Learned estimates of DFT results for materials that may not exist.

Sr3Al2Si3O12 [Ia-3d] / ML-r2SCAN0 / estimated least direct gap: 8.03 eV
C26H30Eu2N16O6 [P-1] / ML-DFT-HSE06 / estimated least direct gap: 2.05 eV
ZnInGeN3 [C222] / ML-DFT-r2SCAN / estimated least direct gap: 1.01 eV
FeCr2Li3(PO4)6 [P1] / ML-DFT-HSE06 / estimated least direct gap: 0.99 eV
BaSrN6Cl2 [P2_1] / ML-r2SCAN+D4 / estimated least direct gap: 4.49 eV
Rb4Li2ZnSi2O8 [P1] / ML-DFT-r2SCAN / estimated least direct gap: 4.33 eV
Sr3ZnSn2 [P21/c] / ML-DFT-HSE06 / estimated least direct gap: 0.63 eV
BaCa3Sm2O7 [Fddd] / ML-DFT-HSE06 (remark: 4f levels left out) / estimated least direct gap: 4.76 eV